Estimates, from a fitted model

Columns: ML-estimated static dielectric constant; ML-estimated bandgap [electron volts]
P1.6V0.4O5, 6.3 2.95
Bi0.22Y0.78VO4, 16.9 3.01
PdF1.6H0.4, 7.0 2.20
Be0.49Mg0.51O (Fm-3m), 9.4 8.54
Gd2MnCo0.9Mg0.1O6, 17.8 1.47
Sr2CuSi2S7, 9.0 3.09
orthorhombic LaMgO3 (Pnma), 23.4 4.79
magnesium orthotellurate, 9.2 4.56
SrCrI5, 7.6 1.46
SrZn(GeO3)2, 9.5 4.48
Ca0.71Sr0.29MnO3, 36.4 1.46
SmScIn6O12, 14.4 3.65
BaTi(GeO3)3, 12.3 3.93
Li2TiSeO6, 16.8 3.62
cubic BaNi3Ti4S12 (Im-3), 34.9 0.24
AsSe0.75S0.25, 17.9 1.76
Sr2Ti(GeO4)2, 20.6 4.34
tetragonal Ba3O4 (P4_2/mbc), 18.7 3.14
Co2Sb2O5, 10.6 2.64
NdCa4Bi3O10, 21.7 3.27
Sr3Y4Hf7O23, 21.9 5.57
Ba2Sc0.03Ho0.97NbCe0.018O6.036, 40.1 3.78
Ba2(Se2O5)(SeO3), 9.6 4.57
Ba2Y0.7B0.3NbCe0.016O6.032, 34.7 3.70
Sr3FePtO6, 13.8 1.81
BaNb2S6, 22.1 1.49
MgH8Br2O4, 6.2 5.86
CaNdGaO4, 17.0 4.97
YZn2O4, 11.4 3.55
cubic Nb0.96Nd0.018O6.036Sb0.04Sr2Y (Fm-3m), 31.5 3.89
orthorhombic YbZrPN6 (Pbcn), 16.6 2.16
SrS3H4, 7.9 4.20